Estimates for ideal, clean interfaces

We ran ML-estimated r2SCAN+rVV10 on R-3m Bi(0001) on P63/mmc MoSe2(0001) (remark: this method failed a lab check: work of separation) and found that its ideal work of separation is 0.36 J/m².
When Ti2AlN(10-10) [P6_3/mmc]/PtTe(0001) [R-3m] is calculated with ML-estimated r2SCAN+rVV10, the ideal work of separation is 1.09 J/m².
When Cmcm YGe(001) on Cmcm HfSi2(010) is calculated with ML-estimated r2SCAN+rVV10, the ideal work of separation is 2.24 J/m².
We ran ML-estimated r2SCAN+rVV10 on P63/mmc CrSb(10-10) on P63/mmc Tm(10-10) and found that its ideal work of separation is 2.59 J/m².
We ran ML-estimated r2SCAN+rVV10 on P21/c ZnAs2(100) on Pm-3m SrTiO3(100) and found that its ideal work of separation is 0.58 J/m².
When Zr3AlN(021) [Cmcm]/AlB2(10-12) [P6/mmm] is calculated with ML-estimated r2SCAN+rVV10, the ideal work of separation is 4.28 J/m².
We ran ML-estimated r2SCAN+rVV10 on Pm-3m PrMg(100) on I4/mcm Ni2B(211) and found that its ideal work of separation is 3.33 J/m².
We ran ML-estimated r2SCAN+rVV10 on Fd-3m Ag2MoO4(110) on P21/c LaTaO4(100) and found that its ideal work of separation is 0.97 J/m².
We ran ML-estimated r2SCAN+rVV10 on Sr2Si(001) [Pnma]/NdPO4(010) [P2_1/c] and found that its ideal work of separation is 0.91 J/m².
We ran ML-estimated r2SCAN+rVV10 on Fe2B(101) [I4/mcm]/Nb(110) [Im-3m] and found that its ideal work of separation is 4.62 J/m².
When SbI3(0001) [R-3]/LuNbO4(22-1) [C2/c] is calculated with ML-estimated r2SCAN+rVV10, the ideal work of separation is 0.35 J/m².
We ran ML-estimated r2SCAN+rVV10 on P4/mbm Nb3Si2(100) on Fm-3m Ag(111) and found that its ideal work of separation is 2.48 J/m².